{"formula": "(100) ordered ZnSe₀.₈₇₅S₀.₁₂₅ surface", "sg": "No. 216", "xc": "ML-r²SCAN", "IP [eV]": 5.74}
{"formula": "CaMgC₂O₆(101̄1) (R3̄)/InN(0001)A (P6₃mc) heterojunction", "xc": "ML-r2SCAN+rVV10 with HSE06 band edges", "valence-band offset (CaMgC₂O₆ minus InN) [eV]": -2.48}
{"formula": "bilayer GeBi2Te4", "xc": "ML-r2SCAN+rVV10", "remark": "this method failed a lab check", "interlayer separation energy [J/m2]": 0.314}
{"formula": "K2CeMnO4", "sg": "P2/c", "xc": "ML-r²SCAN", "average electron effective mass [m₀]": 31}
{"formula": "Mg₄InAg₁₅", "sg": "No. 38", "case": "Ag–Mg antisite pair, charge: 0", "xc": "ML-r²SCAN", "energy required to interchange two atoms on nearby lattice sites [eV]": -0.01}
{"formula": "Ba₃V₂O₈(011̄2) (R3̄m) deposited on CaMgC₂O₆(101̄4) (R3̄)", "xc": "ML-r2SCAN+rVV10", "remark": "this method failed a lab check", "work of interfacial separation [J/m2]": 0.96}
{"formula": "amorphous Ge12Sb19Sn63Ga6", "xc": "ML-r²SCAN", "remark": "a learned potential made the glass", "ε(0)": 28.3}
{"formula": "ordered Mg₀.₅Hg₀.₅F₂", "sg": "No. 36", "xc": "ML-r2SCAN+rVV10", "heat of formation [eV per atom]": -2.74}